N2SiTi3 (P6_3/mmc) by ML-r2SCAN → shear modulus 141 GPa
La3Ni4Sb4 (Immm) by ML-r2SCAN → shear modulus 44.2 GPa
C4NbTa2V8Zn3 (P-6m2) by ML-r2SCAN → shear modulus 105 GPa
MgS4V2 (Pnnm) by ML-r2SCAN → shear modulus 53 GPa